These calculated values have been blurred a little, so none is exact.

Approximate HSE06 predicts the metastable transition level below conduction band (+2/+1) for the O–Si complex (OP–SiIn) in zinc-blende indium(III) phosphide (F-43m, no. 216) to be 0.1 eV.
The approximate HSE06 result for the metastable transition level below conduction band (+6/+5) of the C–Cl complex (CO–ClO) in monoclinic zirconium dioxide (remark: a level of C_O–Cl_O may be missing) is 3.09 eV.
At the approximate HSE06 level, the metastable transition level below conduction band (+4/+3) for S on O's site next to a vacancy of O in β-Ga2O3 (C2/m) is about 2.0 eV.
For the C–Y complex (CO–YHf) in m-hafnia, the metastable transition level below conduction band (+4/+3) expected from approximate HSE06 is about 3.41 eV.
Note on an O monovacancy (VO) in zircon-type ZrSiO₄: metastable transition level below conduction band (+2/+1) with approximate HSE06 is 2.9 eV.
